{"formula": "Ca6SiCu2Se3", "sg": "C2/m", "xc": "ML-r2SCAN+rVV10", "bulk modulus B [GPa]": 45}
{"formula": "ScVGe2", "sg": "R-3m, #166", "xc": "ML-r2SCAN meta-GGA", "best-axis ρλ [×10⁻¹⁶ Ω m²]": 27.1}
{"formula": "YWN3", "sg": "C2/c, #15", "case": "point defect As_W", "xc": "ML-r2SCAN, against HSE06's band edges", "distance of the deepest charge transition level from the closer band edge [eV]": 1.34}
{"formula": "CrV(P2O7)2", "sg": "P1, #1", "xc": "ML-r2SCAN+U", "maximum atomic magnetic moment μ_max [Bohr magnetons]": 2.34}
{"formula": "EuCu2Al3", "sg": "P6/mmm, #191", "xc": "ML-r2SCAN meta-GGA", "electrical resistivity times electron MFP [×10⁻¹⁶ Ω m²]": 17.0}
{"formula": "LuB12", "sg": "F-43m, #216", "xc": "ML-r2SCAN meta-GGA", "real permittivity ε′ at 633 nm": 6.5}
{"formula": "LuCr2Ag4", "sg": "I4/mmm, #139", "xc": "ML-DFT (PBEsol)", "maximum atomic magnetic moment μ_max [Bohr magnetons]": 2.79}
{"formula": "HgP4", "sg": "P41212, #92", "xc": "ML-r2SCAN meta-GGA", "m_e*[001] [m_e]": 0.91}